Machine-learned estimates follow: all values approximate what the named method would give, and none is a calculation or measurement. Some random noise has been added.

With exchange and correlation described by ML-estimated r2SCAN, the dopant segregation energy (positive if the dopant prefers the semiconductor interior to every interface site) for the indium-on-Si substitution at the V3B2/Si(100) interface (remark: an idealized interface) is -0.9 eV.
[ML-estimated r2SCAN] The bulk-to-interface transfer energy (dopant energy at the best interface site minus that in the semiconductor) for sulfur occupying one Si site at the boundary between Si(110) and a film of Mo3Ga (relaxed from COD 4003990) (remark: an idealized interface) is -2.70 eV.
With exchange and correlation described by ML-estimated HSE06, the trapping energy (energy released when the neutral cluster binds one more neutral interstitial) for diamond cubic Si containing a single copper interstitial attached to a vacancy decorated with one As on adjacent substitutional sites is about 3.7 eV.
Result for one lithium atom in an interstitial position added to the vacancy-dopant cluster Ga3V in diamond-cubic germanium (remark: all defects neutral), ML-estimated HSE06 level, interstitial-to-cluster binding energy: about 1.09 eV.
Based on ML-estimated HSE06, the binding energy (positive if they attract) (between neutral defects) for Se on the As site complexed with the O interstitial in zinc-blende aluminum arsenide is estimated at about 1.7 eV.
Note on In_Ge–C_i in zincblende Si0.5Ge0.5 (No. 216, long-range-ordered alloy): binding energy E_b (isolated defects minus complex) for neutral defects with ML-estimated HSE06 is 1.1 eV.
Q: What is the ML-estimated r2SCAN+rVV10 relaxed work of separation (impurity left on the energetically preferred surface) for Pd(001) in contact with PbF2(111) across an interface containing 0.33 ML of hydrogen (remark: this method failed a lab check: a work of adhesion's change between two substrates)? A: 0.9 J/m^2.
